Estimates, from a fitted model

Columns: ML-estimated hardness [HV]; ML-estimated bulk modulus [GPa]; ML-estimated Debye temperature [kelvin]; ML-estimated highest zone-centre phonon frequency [cm⁻¹]
Ta3Rb2TeS6 is 310 45.9 197 420
S0.923Se0.077 is 64 10.2 182 500
BNi5Sb3 is 688 145 312 560
Rh3Sn4 is 549 132 278 230
Gd2Te6As is 160 44.6 177 190
Hf5NbC6 is 2800 247 575 640
PrFe7.4Ga4.6 is 764 119 372 320
Bi0.99As0.01SbO4 is 685 108 365 790
Nb0.1Ta0.9C0.93 is 1900 345 605 640
B3.76O0.24Al is 2400 177 991 1100
Mn2GaB2 is 727 129 564 790
Co2NiSi is 515 226 450 340
tetragonal Tl4VTe3 (I4/mcm) is 110 25.4 111 220
Ho4Rh3 is 320 93 204 190
Pd5Se is 200 155 235 230
Dy5Mg5Ca12Fe4Si6 (P4/mmm) is 340 49.3 310 310
GdMn1.6Si2Ru0.4 is 732 109 404 420